YZr4Sc5Ag2Sn2 (Pnma)
functional: ML-DFT-r2SCAN
intraband plasma frequency: 1.74 eV

SrCaAlAg (P3m1, #156)
functional: ML-r2SCAN+rVV10
intraband plasma frequency: 3.28 eV

Y2AlN (R-3m, #166)
functional: ML-DFT-r2SCAN
intraband plasma frequency: 3.84 eV

Pt3VAu2 (P-3m1, #164)
functional: ML-DFT-r2SCAN
intraband plasma frequency: 4.02 eV

Gd3Cu2Si3 (P-43m)
functional: ML-DFT-r2SCAN
intraband plasma frequency: 2.19 eV

FeRh9Pt2 (P4/mmm, #123)
functional: ML-DFT-r2SCAN
intraband plasma frequency: 5.32 eV

MgZrCu4 (F-43m, #216)
functional: ML-DFT-r2SCAN
intraband plasma frequency: 3.42 eV

ZrCoPtZn (P4mm)
functional: ML-DFT-r2SCAN
intraband plasma frequency: 3.78 eV

BaPdPtTlIn (P4/nmm, #129)
functional: ML-DFT-r2SCAN
intraband plasma frequency: 4.21 eV

Nd3Rh3Si (Cmcm, #63)
functional: ML-DFT-r2SCAN
intraband plasma frequency: 2.79 eV

ZrFeGe2 (P4/nmm, #129)
functional: ML-DFT-r2SCAN
intraband plasma frequency: 3.20 eV

Pt3AuSi6 (R-3m, #166)
functional: ML-DFT-r2SCAN
intraband plasma frequency: 4.92 eV

ZrCo5Bi3 (Cmcm, #63)
functional: ML-DFT-r2SCAN
intraband plasma frequency: 2.62 eV

Ca8Co2Na (C2/m, #12)
functional: ML-DFT-r2SCAN
intraband plasma frequency: 2.11 eV

DyCr6Ge6 (Amm2, #38)
functional: ML-DFT-r2SCAN
intraband plasma frequency: 1.47 eV

Y3Co7Fe2 (R-3m, #166)
functional: ML-DFT-r2SCAN
intraband plasma frequency: 2.70 eV